# ML estimates (not simulated directly)

crystal; space group; case; functional; remark; result
LaInO3/Sr0.5Pb0.5TiO3 on KNbO3(001); -; -; an ML model of a dielectric-dependent hybrid + spin-orbit coupling; this method failed a lab check; valence-band offset (LaInO3 minus Sr0.5Pb0.5TiO3) -0.76 eV
Y3Mg8Ga5Ag3; Pmmm, #47; -; ML-r2SCAN; -; shear modulus 39.1 GPa
orthorhombic inverse perovskite Ca3SiO; Pnma, #62; Br on the O site; ML-r2SCAN with HSE06 band edges; further charges may be stable; transition level ε(+1/0) measured from the VBM 0.60 eV
largely disordered Os3Ir electrode on SiO2; -; -; ML-r2SCAN; "a learned potential made the glass; this method failed a lab check"; Φ_m,eff 4.81 eV
La/InAlP2(110) metal-semiconductor junction; -; -; ML-r2SCAN; -; interfacial energy -3.16 J/m^2
Y3Ag2; I4/mmm, #139; -; ML-r2SCAN; -; formation energy per atom -0.22 eV per atom
Sc2HfSe5; Cmcm; -; ML-r2SCAN; without LO-TO splitting; highest optical phonon frequency at Γ 293 cm-1
fcc Au(111) contact to orthorhombic RuSb2(010); -; -; ML-r2SCAN+rVV10 with HSE06 band edges; this method failed a lab check; Schottky barrier height for electrons -0.07 eV